Estimated by a model fitted to DFT

film of tetragonal TiGa3(001) on cubic HfRu(100) / estimated r2SCAN+rVV10 / ideal work of separation: 4.34 J m⁻²
film of hexagonal Ru(0001) on tetragonal FePt(001) / estimated r2SCAN+rVV10 / ideal work of separation: 5.17 J m⁻²
film of orthorhombic SrSnO3(001) on orthorhombic LaGaO3(100) / estimated r2SCAN+rVV10 / ideal work of separation: 3.06 J m⁻²
film of monoclinic LaTaO4(100) on trigonal Ag2BaS2(0001) / estimated r2SCAN+rVV10 / ideal work of separation: 0.8 J m⁻²
film of marcasite-type CuSe2(010) on hexagonal Ni3N(11-21) / estimated r2SCAN+rVV10 / ideal work of separation: 1.99 J m⁻²
film of hexagonal YB2(11-20) on tetragonal Ti2N(111) / estimated r2SCAN+rVV10 / ideal work of separation: 3.11 J m⁻²
film of tetragonal ThOS(001) on hexagonal SrP(10-10) / estimated r2SCAN+rVV10 / ideal work of separation: 0.87 J m⁻²
K(110) coating on MgF2(101) (rutile type) / estimated r2SCAN+rVV10 (remark: this method failed a lab check: a work of adhesion's change between two substrates) / ideal work of separation: 0.35 J m⁻²